Surrogate-model predictions

rhombohedral bismuth(01-12)/cubic LuIr2(100) interface
functional: surrogate r²SCAN+rVV10
work per unit area to separate the interface into two free surfaces: 2.26 J/m²